compound & space group & system & method & remark & result \\
\hline
amorphous Ge22Te78 & - & - & ML-HSE06 hybrid DFT & a learned potential made the glass & estimated bandgap without tail states 1.24 eV \\
Ca$_2$Ni$_3$Sc & P6$_3$/mmc & - & ML-r2SCAN meta-GGA & - & E$_f$ -0.17 eV per atom \\
SrMn$_3$(P$_2$O$_7$)$_2$ & P2$_1$/c & - & ML-r²SCAN+U and HSE06 & - & static ε$_r$ 7.9 \\
Dy$_2$MgS$_4$ & Cmc2$_1$ & - & ML-r²SCAN+rVV10 & - & modulus of rigidity (G) 40.9 GPa \\
R-3m LiCoO2 (10-14) with an I-42d AgAlSe2 (110) overlayer & - & - & ML-r²SCAN+rVV10 with HSE06 band edges & - & valence-band offset (AgAlSe$_2$ minus LiCoO$_2$) 1.23 eV \\
MgSiO$_2$(CO$_3$) & P3m1 & (01$\bar{1}$1) surface & ML-r²SCAN+rVV10 & - & ionization energy 7.02 eV \\
YNi$_2$La$_2$(101) surface & I4/mmm & - & ML-r2SCAN meta-GGA & - & work function φ 2.62 eV \\
AsSe & Fm$\bar{3}$m & selenium vacancy hopping, path: the easiest & ML-r²SCAN on a learned potential's paths & - & E$_m$ 0.72 eV \\